ML estimates for possibly hypothetical materials.

ML-r²SCAN+rVV10 with HSE06 band edges run on Cmcm Hf3AlN(001) on I-42d AgInSe2(101) (remark: this method failed a lab check) finished: Ec − EF at the interface = -0.18 eV